Values estimated by a neural network (not calculations):

amorphous SiO2/HfO2 with a mixed-oxide dipole layer (75% Yb, 25% Li)
functional: ML-r2SCAN
remark: a learned potential made the glass; this method failed a lab check; the HfO2 is largely crystalline
ΔVt: -0.505 V

amorphous SiO2/HfO2 with a mixed-oxide dipole layer (75% Ac, 25% Gd)
functional: ML-r2SCAN
remark: a learned potential made the glass; this method failed a lab check; the HfO2 is largely crystalline
ΔVt: -0.579 V